Machine-learning estimates, not calculations

Crystal  Theory  Remark  Separation work [J m-2]
Bi3Se4(0001) (R-3m)/YAg(100) (Pm-3m) stack  estimated r²SCAN+rVV10  -  3.8
MoO2(001) (P4_2/mnm)/FeAl6(111) (Cmcm) stack  estimated r²SCAN+rVV10  -  2.2
VB(010) (Cmcm)/V5Si3(100) (I4/mcm) stack  estimated r²SCAN+rVV10  -  5.3
Cr3C(010) (Pnma)/SrGeTeO6(11-20) (P312) stack  estimated r²SCAN+rVV10  this method failed a lab check: work of separation  4